Machine-learning estimates for known or invented materials.

Calculations on CdGa3B3MoRh2 [Cmmm] with ML-DFT-r2SCAN yield an interband ε2 (0.75 eV) of 23.9.
Calculations on PtLaTe [P63/mmc] with ML-DFT-r2SCAN yield an interband ε2 (0.75 eV) of 5.3.
With ML-DFT-r2SCAN, we obtain for W<sub>7</sub>AlCN<sub>9</sub> [No. 13] an interband ε2 (0.75 eV) of 8.9.
With ML-DFT-r2SCAN, we obtain for Zn9Ag6Ge20Bi10 [Cmce] an interband ε2 (0.75 eV) of 37.4.
With ML-DFT-r2SCAN, we obtain for Mg4CuCo2 [Immm] an interband ε2 (0.75 eV) of 48.0.
With ML-DFT-r2SCAN, we obtain for AlPtCaSb<sub>2</sub> [No. 11] an interband ε2 (0.75 eV) of 18.8.
With ML-DFT-r2SCAN, we obtain for ZnMg<sub>2</sub>BaSi [No. 107] an interband ε2 (0.75 eV) of 12.1.
With ML-DFT-r2SCAN, we obtain for In<sub>3</sub>Sb<sub>2</sub> [No. 166] an interband ε2 (0.75 eV) of 42.3.